Approximate values from a learned model (not calculations).

ML-DFT (r2SCAN) run on Ba2Ag2CoTe2Se2 (001) surface (space group I4/mmm), from the bulk band edges finished: VBM depth below vacuum = 5.31 eV
ML-DFT (r2SCAN) run on LiAl(IO3)4 (010) surface (space group P-1), from the bulk band edges finished: VBM depth below vacuum = 7.85 eV
ML-r2SCAN+U run on MnWF6 (0001) surface (space group R-3), from the bulk band edges finished: VBM depth below vacuum = 7.04 eV
ML-hybrid DFT (HSE06) run on K2RbEu9F30 (021) surface (space group Cmcm), from the bulk band edges finished: VBM depth below vacuum = 8.99 eV